Surrogate-model predictions

Calculations on a hexagonal Ti(0001)/cubic CdF$_{2}$(111) junction with ML-estimated r2SCAN+rVV10 (remark: this method failed a lab check: work of separation) yield a work of separation of 3.02 J/m². Calculations on a tetragonal NbP(001)/tetragonal ZrSiS(001) junction with ML-estimated r2SCAN+rVV10 yield a work of separation of 2.42 J/m². Calculations on a rhombohedral NiS(10-11)/cubic YPd$_{3}$(100) junction with ML-estimated r2SCAN+rVV10 yield a work of separation of 2.68 J/m². With ML-estimated r2SCAN+rVV10, we obtain for a monoclinic Pd$_{7}$Se$_{2}$(10-1)/cubic Co$_{2}$FeSi(100) junction a work of separation of 3.56 J/m². Calculations on a cubic V$_{3}$Sn(100)/cubic NdSb(100) junction with ML-estimated r2SCAN+rVV10 yield a work of separation of 1.85 J/m². Calculations on F-43m ZnS(111)B on P-3m1 CaMg2Bi2(0001) with ML-estimated r2SCAN+rVV10 yield a work of separation of 1.07 J/m². With ML-estimated r2SCAN+rVV10, we obtain for Fm-3m Pt(110) on Pm-3m ZrRu(100) a work of separation of 5.92 J/m². Calculations on a tetragonal MnAl(001)/tetragonal HfO$_{2}$(001) junction with ML-estimated r2SCAN+rVV10 (remark: this method failed a lab check: work of separation) yield a work of separation of 1.62 J/m². Calculations on a rhombohedral Sb(01-15)/tetragonal SrAu$_{2}$O$_{4}$(110) junction with ML-estimated r2SCAN+rVV10 (remark: this method failed a lab check: work of separation) yield a work of separation of 1.87 J/m². With ML-estimated r2SCAN+rVV10, we obtain for a hexagonal ZrB$_{2}$(10-11)/tetragonal In(110) junction a work of separation of 1.9 J/m². Calculations on Fd-3m LuRh2(111) on Pm-3m TmTl(100) with ML-estimated r2SCAN+rVV10 yield a work of separation of 3.87 J/m². Calculations on a hexagonal Tm(0001)/cubic HfIr$_{3}$(111) junction with ML-estimated r2SCAN+rVV10 yield a work of separation of 4.28 J/m². With ML-estimated r2SCAN+rVV10, we obtain for a tetragonal Sn(110)/tetragonal BaHfN$_{2}$(001) junction (remark: this method failed a lab check: work of separation) a work of separation of 0.97 J/m². With ML-estimated r2SCAN+rVV10, we obtain for a tetragonal Nb$_{3}$B$_{2}$(110)/SiO$_{2}$(101) [P4$_{1}$2$_{1}$2] junction (remark: this method failed a lab check: work of separation) a work of separation of 2.89 J/m². Calculations on a rhombohedral GaF$_{3}$(01-12)/orthorhombic Ca$_{2}$Sn(100) junction with ML-estimated r2SCAN+rVV10 yield a work of separation of 1.26 J/m². Calculations on Ni(111) deposited on HfSiO$_{4}$(101) with ML-estimated r2SCAN+rVV10 (remark: this method failed a lab check: a work of adhesion's change between two substrates) yield a work of separation of 1.46 J/m².